# Machine-learning estimates for materials that may not exist (not first-principles results)

With ML-HSE06, we obtain for the (10-10) surface of iron thulium oxide FeTmO3 (#194) (from the bulk band edges) (remark: 4f levels left out) an ionization energy of 6.26 eV. Calculations on SrEuCN2Cl2 (#8) with ML-r2SCAN yield a formation energy of -1.78 eV per atom.